{"compound": "ScNb3S6 (scandium niobium sulfide)", "space_group": "R32", "system": "temperature: 300", "method": "ML-DFT-r2SCAN", "isotopically pure average lattice thermal conductivity at room temperature (r2SCAN, BTE) [W m-1 K-1]": 22.1}
{"compound": "Na10GaBiS8 (sodium gallium bismuth sulfide)", "space_group": "P6_3/mmc", "method": "ML-DFT-r2SCAN", "effective mass (holes) [m_e]": 3.17}
{"compound": "Ca9Bi2Te6 (calcium bismuth telluride)", "space_group": "P2_1/c", "method": "ML-HSEsol", "ΔEf [eV/atom]": -1.59}
{"compound": "Hg4AgCu4Ge4H3S16", "space_group": "P-1", "method": "ML-DFT-r2SCAN", "estimated E_gap [eV]": 0.83}
{"compound": "monolayer SnO on ZrN(100)", "method": "ML-r2SCAN+rVV10", "work of separation without relaxation [J/m²]": 0.93}
{"compound": "single-layer PbI2/NbN(100) interface", "method": "ML-r2SCAN+rVV10", "work of separation without relaxation [J/m²]": 1.02}
{"compound": "Ag(001) deposited on TiO2-terminated cubic perovskite-structured SrTiO3(001)", "method": "ML-r2SCAN+rVV10 with HSE06 band edges", "n-type Schottky barrier height [eV]": 0.20}
{"compound": "CsTl(SH)2", "space_group": "I4/m", "system": "H vacancy, in the growth that favours it most", "method": "ML-r2SCAN with HSE06 band edges", "remark": "further charges may be stable", "defect formation energy at mid-gap [eV]": 0.68}
{"compound": "K-Mg-Sn compound K2MgSn", "space_group": "P6_3/m", "system": "at a temperature of 300 K", "method": "ML-DFT-r2SCAN", "κL (isotopically pure) [W m-1 K-1]": 0.93}
{"compound": "NAsSeS2", "space_group": "Pnma", "method": "ML-r2SCAN+D4", "ΔEf [eV/atom]": 0.11}
{"compound": "amorphous Fe65Ta18Lu17 oxide", "method": "ML-r2SCAN with HSE06's shift", "remark": "a learned potential made the glass; this method failed a lab check", "estimated optical band gap Eg from the Tauc plot [eV]": 4.11}
{"compound": "C2/c Ta2O5(100) on a F-43m ZnSe(110) substrate", "method": "ML-r2SCAN+rVV10 with HSE06 band edges", "VBO (film relative to the substrate) [eV]": -2.88}
{"compound": "TlCo(SeO4)2", "space_group": "C2/m", "method": "ML-r2SCAN+U", "electron band mass [m_e]": 4.5}
{"compound": "Pm-3m YPd3(100) on R3m MoS2(0001)", "method": "ML-r2SCAN+rVV10", "remark": "this method failed a lab check", "interfacial work of separation [J/m²]": 1.44}
{"compound": "BaVO3", "space_group": "I4/mcm", "system": "(001) surface, from the bulk band edges", "method": "ML-DFT-r2SCAN", "ionization potential [eV]": 2.56}
{"compound": "a-La2O3-ZrO2-SiO2-Nb2O5 (28.8 mol% ZrO2, 27.3 mol% SiO2 and 12.9 mol% Nb2O5, balance La2O3)", "method": "ML-r2SCAN+rVV10", "remark": "a learned potential made the glass", "formation energy per atom (E_form) [eV/atom]": -3.46}
{"compound": "Mo2H2Se3S2", "space_group": "P-1", "method": "ML-r2SCAN+rVV10", "ΔEf [eV/atom]": -0.57}
{"compound": "Ba3Zr2Se2S5", "space_group": "P42/mnm", "system": "F on S's site", "method": "ML-DFT-HSE06", "remark": "further charges may be stable", "(+/0) charge transition level above the VBM [eV]": 1.41}
{"compound": "Hg0.6875Zn0.3125S0.5Te0.5/In0.8125Ga0.1875As0.5P0.5 heterojunction on a (001) ZnTe substrate", "method": "ML-HSE06 with spin–orbit coupling", "remark": "this method failed a lab check", "CBO (second layer relative to the first layer) [eV]": 0.23}
{"compound": "I4/mcm Ta2Si(101) on P63mc AlN(10-10)", "method": "ML-r2SCAN+rVV10 with HSE06 band edges", "remark": "this method failed a lab check", "n-type Schottky barrier height [eV]": 2.47}
{"compound": "R-3m Sb2Te2Se(0001) on top of P6/mmm TaB2(10-12)", "method": "ML-r2SCAN+rVV10", "remark": "this method failed a lab check", "interfacial work of separation [J/m²]": 1.66}
{"compound": "MgSc2Se4 (magnesium scandium selenide)", "space_group": "Fd-3m", "system": "neutral vacant Se site, Se-rich limit", "method": "ML-DFT-r2SCAN", "E_form [eV]": 4.22}
{"compound": "LuCe3B2 (lutetium cerium boride)", "space_group": "P6/mmm", "method": "ML-DFT-r2SCAN", "remark": "without LO-TO splitting", "highest-frequency Γ mode without LO–TO splitting [cm⁻¹]": 441}
{"compound": "SnNb2O7 (tin niobium oxide)", "space_group": "Pmn2_1", "method": "ML-DFT-HSE06", "ε∞": 4.56}
{"compound": "Na4H12Pt2S3O9", "space_group": "Imma", "method": "ML-DFT-r2SCAN", "remark": "without LO-TO splitting", "highest-frequency Γ mode without LO–TO splitting [cm⁻¹]": 3775}
{"compound": "Y7GaO12", "space_group": "C2/c", "method": "ML-GW (G0W0@r2SCAN)", "estimated E_gap [eV]": 5.91}
{"compound": "Ag(111) deposited on B-terminated aluminium diboride-structured MgB2(0001)", "method": "ML-r2SCAN+rVV10", "remark": "this method failed a lab check", "interfacial work of separation [J/m²]": 2.74}
{"compound": "Dy2Mg2ZnGeO8", "space_group": "P-1", "system": "at 300 K", "method": "ML-DFT-r2SCAN", "κL (isotopically pure) [W m-1 K-1]": 4.0}
{"compound": "La6CrO12", "space_group": "R-3", "system": "(21-31) surface", "method": "ML-DFT-r2SCAN", "ionization potential [eV]": 5.32}
{"compound": "Ca7HfB6O18", "space_group": "R-3", "system": "vacant O site, under the most favorable growth conditions for the defect", "method": "ML-r2SCAN with HSE06 band edges", "remark": "further charges may be stable", "defect formation energy at mid-gap [eV]": 1.49}
{"compound": "a-K0.4Ba0.36Si0.2Sr0.04OxNy (N/(N+O) = 0.12)", "method": "ML-r2SCAN+rVV10", "remark": "a learned potential made the glass", "formation energy per atom (E_form) [eV/atom]": -2.41}
{"compound": "Sn2PSe", "space_group": "R-3m", "system": "(01-12) surface", "method": "ML-DFT-r2SCAN", "surface energy [J/m²]": 0.29}